ML-r2SCAN+D3 predicts that melt-quenched amorphous AsSbTe (atomic ratio As:Sb:Te = 42:18:40) (remark: a learned potential made the glass) has a predicted Eg (without band tails) of 1.01 eV.

ML-DFT-r2SCAN gives amorphous S52Y35Mg13 oxide (remark: a learned potential made the glass) a predicted Eg including tail states of 4.46 eV.

ML-DFT-HSE06 gives melt-quenched amorphous Ti₁₃.₉Si₁₁.₈Al₉.₁O₆₅.₂ (remark: a learned potential made the glass) a predicted Eg including tail states of 4.31 eV.

ML-DFT-r2SCAN predicts that melt-quenched amorphous Ga₃₂.₈Sc₁₀.₄O₄₀.₉N₁₅.₉ (remark: a learned potential made the glass) has a predicted Eg including tail states of 2.63 eV.